Formula, Method, Hole barrier from the film into the substrate [eV]
cubic ZnAl2O4(100) on top of P-AuBr(001), ML-r2SCAN+rVV10 with HSE06 band edges, -2.63
rhombohedral InSe(0001) on top of rhombohedral BaSiF6(10-10), ML-r2SCAN+rVV10 with HSE06 band edges, 4.78